Crystal; Method; Remark; Predicted E_g (with band tails) [eV]
amorphous Sb51Ti33Y8La8 oxynitride with 6% N; ML-HSE06; a learned potential made the glass; 3.48